These calculated values have been blurred a little, so none is exact

At the approximate HSE06 level, the Cl_Se-Re_W pair in 2H-WSe2 (space group P63/mmc) (remark: at or just beyond a band edge in HSE06) shows a position of the 0/-1 level above the VBM of 1.79 eV.